# Approximate values from a learned model

At the ML-r2SCAN+rVV10 with HSE06 band edges level, P-62m Pd2Ge(10-10) on I4/mmm Sr3Ti2O7(001) (remark: this method failed a lab check) shows an electron barrier of 0.73 eV.
According to ML-r2SCAN+rVV10 with HSE06 band edges, BaGeO3 (001) with an YB2 (11-20) overlayer (remark: this method failed a lab check) has an electron barrier of 0.34 eV.
According to ML-r2SCAN+rVV10 with HSE06 band edges, La2O2S (0001) with an Au (111) overlayer, coincidence cell 2 (remark: this method failed a lab check) has an electron barrier of 2.39 eV.
At the ML-r2SCAN+rVV10 with HSE06 band edges level, BaSe (100) with a Ru (10-10) overlayer (remark: this method failed a lab check) shows an electron barrier of 0.44 eV.
According to ML-r2SCAN+rVV10 with HSE06 band edges, HgBiO3 (10-1) [C2/m] with an AcH2 (110) overlayer (remark: this method failed a lab check) has an electron barrier of -0.18 eV.
According to ML-r2SCAN+rVV10 with HSE06 band edges, I4/mmm In(001) on I-43m Li3NbO4(110) (remark: this method failed a lab check) has an electron barrier of 1.35 eV.
According to ML-r2SCAN+rVV10 with HSE06 band edges, P6/mmm NdGa2(10-11) on P63/mmc LaSeF(10-12) (remark: this method failed a lab check; 4f levels left out) has an electron barrier of 0.10 eV.
According to ML-r2SCAN+rVV10 with HSE06 band edges, AlInN2 (010) [wurtzite (10-10)] with a HfRu (110) overlayer (remark: this method failed a lab check) has an electron barrier of 0.44 eV.
At the ML-r2SCAN+rVV10 with HSE06 band edges level, BaF2 (110) with a TiRu (110) overlayer (remark: this method failed a lab check) shows an electron barrier of 1.93 eV.
At the ML-r2SCAN+rVV10 with HSE06 band edges level, Fm-3m ZrN(100) on P21/c ZrO2(110) (remark: this method failed a lab check) shows an electron barrier of 0.73 eV.
At the ML-r2SCAN+rVV10 with HSE06 band edges level, Bi2Se3 (0001) with an Ir3Ge7 (110) overlayer (remark: this method failed a lab check) shows an electron barrier of -0.74 eV.
At the ML-r2SCAN+rVV10 with HSE06 band edges level, P4/mmm FePt(100) on Pnma LaYO3(001) (remark: this method failed a lab check) shows an electron barrier of 2.93 eV.
According to ML-r2SCAN+rVV10 with HSE06 band edges, P42/mnm IrO2(100) on R-3 ScCl3(0001) (remark: this method failed a lab check) has an electron barrier of 2.54 eV.
According to ML-r2SCAN+rVV10 with HSE06 band edges, MgTe2 (100) with a LaNi2 (111) overlayer (remark: this method failed a lab check) has an electron barrier of 0.51 eV.
At the ML-r2SCAN+rVV10 with HSE06 band edges level, SrCN2 (01-12) with a Cu (100) overlayer (remark: this method failed a lab check) shows an electron barrier of 1.95 eV.
According to ML-r2SCAN+rVV10 with HSE06 band edges, Na4OI2 (001) with a Ti5Al2C3 (0001) overlayer (remark: this method failed a lab check) has an electron barrier of 0.45 eV.